| compound | space group | theory | maximum polar LO phonon wavenumber [1/cm] |
|---|---|---|---|
| AgScSeS | C2/m, monoclinic | ML-DFT (r2SCAN) | 341 |